1. monoclinic Sb10H5AgCl2O2 (P2_1, monoclinic): ML-r2SCAN+rVV10 C33 26 GPa
2. tetragonal Na6TaVSe8 (P-4m2, tetragonal): ML-DFT (r2SCAN) C33 28 GPa
3. tetragonal PuVN (P4/nmm, tetragonal): ML-DFT (r2SCAN) C33 206 GPa
4. orthorhombic Ca6Au(CN2)2N3 (P2_12_12, orthorhombic): ML-DFT (r2SCAN) C33 125 GPa
5. tetragonal Ni3Ir2RhW6 (P4/mmm, tetragonal): ML-DFT (r2SCAN) C33 503 GPa
6. hexagonal Sc3RhAg2Mg3 (P-62m, hexagonal): ML-DFT (r2SCAN) C33 87 GPa
7. hexagonal U2Co3Al (P6_3/mmc, hexagonal): ML-DFT (r2SCAN) C33 270 GPa
8. orthorhombic SnAu2InTe4 (I222, orthorhombic): ML-r2SCAN+rVV10 C33 32 GPa